Surrogate-model predictions

crystal; symmetry; system; functional; remark; result
fluorite-type calcium difluoride; No. 225; potassium interstitial migration, charge state +1; estimated r2SCAN; -; migration barrier 2.08 eV
4H-carborundum; -; complex of vanadium incorporated on the silicon sublattice and nickel in an interstitial position; surrogate HSE06; -; pairing energy ((vanadium_Si-Ni_i)^• from vanadium_Si^× + Ni_i^•, positive means attraction) 0.92 eV
rutile germanium(IV) oxide; No. 136; complex of gallium incorporated on the germanium sublattice and sodium incorporated on the germanium sublattice; ML-predicted HSE06; shallow levels aren't counted; (4-/3-) CTL above the VBM 2.35 eV
HfO2; Pca21; Fe on Hf's site next to W on Hf's site; ML-HSE06; -; pairing energy ((Fe_Hf-W_Hf)^× from Fe_Hf′ + W_Hf^•, positive means attraction) 0.5 eV
bixbyite yttrium sesquioxide; No. 206; niobium interstitial migration, charge state +2; ML-estimated r2SCAN; -; migration barrier 2.2 eV
rutile (titanium(IV) oxide); -; complex of manganese incorporated on the titanium sublattice and silicon incorporated on the oxygen sublattice; ML-HSE06; shallow levels aren't counted; (-/+) CTL above the VBM 2.66 eV
zinc blende boron monoarsenide; No. 216; chromium interstitial migration, charge state +1; surrogate r2SCAN; -; migration barrier 1.91 eV
HfSiO4; I41/amd; Te migration by the vacancy mechanism, zircon-type, on O's site, paired with a vacancy of O, charge +1; surrogate r2SCAN; -; migration barrier 3.98 eV
wurtzite zinc monoxide; No. 186; ruthenium interstitial migration, charge state 0; estimated r2SCAN; -; migration barrier 1.19 eV
beta-gallium sesquioxide; No. 12; complex of germanium incorporated on the gallium sublattice and phosphorus incorporated on the oxygen sublattice; ML-predicted HSE06; -; pairing energy (neutral defects, positive means attraction) 2.39 eV
beta-trisilicon tetranitride; No. 176; complex of tin incorporated on the silicon sublattice and lithium in an interstitial position; ML-predicted HSE06; -; pairing energy (neutral defects, positive means attraction) 1.04 eV
monoclinic zirconium(IV) oxide; No. 14; complex of iron incorporated on the zirconium sublattice and lithium in an interstitial position; estimated HSE06; shallow levels aren't counted; (2+/3+) CTL above the VBM 0.12 eV
bixbyite diindium trioxide; -; complex of potassium incorporated on the indium sublattice and nitrogen incorporated on the oxygen sublattice; ML-predicted HSE06; shallow levels aren't counted; (2+/3+) CTL above the VBM 1.15 eV
zinc blende gallium(III) antimonide; No. 216; boron interstitial migration, charge state -1; ML-estimated HSE06; -; migration barrier 0.8 eV
bulk 2H-tungsten(IV) selenide; No. 194; hafnium interstitial migration, charge state 0; ML-estimated r2SCAN; -; migration barrier 1.62 eV
boron nitride; No. 216; complex of copper incorporated on the boron sublattice and scandium incorporated on the boron sublattice; ML-estimated HSE06; -; pairing energy (neutral defects, positive means attraction) 0.61 eV
α-aluminum(III) oxide; No. 167; complex of zirconium incorporated on the aluminum sublattice and chlorine in an interstitial position; surrogate HSE06; shallow levels aren't counted; (+/2+) CTL above the VBM 2.63 eV
indium gallium zinc oxide; No. 10; complex of tungsten incorporated on the indium sublattice and iron in an interstitial position, chemically ordered alloy; surrogate HSE06; -; pairing energy ((W_In-Fe_i)^• from W_In^• + Fe_i^×, positive means attraction) 0.3 eV
alpha-quartz silicon(IV) oxide; -; complex of arsenic incorporated on the silicon sublattice and beryllium incorporated on the silicon sublattice; estimated HSE06; shallow levels aren't counted; (3-/-) CTL above the VBM 6.36 eV
Si; Fd-3m; vanadium migration by the vacancy mechanism, diamond-cubic, on Si's site, paired with a vacancy of Si, charge +2; ML-predicted r2SCAN; -; migration barrier 1.9 eV
wurtzite gallium mononitride; -; complex of potassium incorporated on the gallium sublattice and tin incorporated on the gallium sublattice; ML-HSE06; shallow levels aren't counted; (0/+) CTL above the VBM 0.77 eV
tetragonal strontium titanium trioxide; No. 140; zirconium interstitial migration, charge state +2; ML-estimated HSE06; -; migration barrier 1.94 eV
bixbyite scandium sesquioxide; No. 206; beryllium interstitial migration, charge state +2; ML-r2SCAN; -; migration barrier 1.87 eV
TiN; Fm-3m; W migration by the vacancy mechanism, rock-salt, on N's site, paired with a vacancy of N; ML-predicted r2SCAN; -; migration barrier 3.98 eV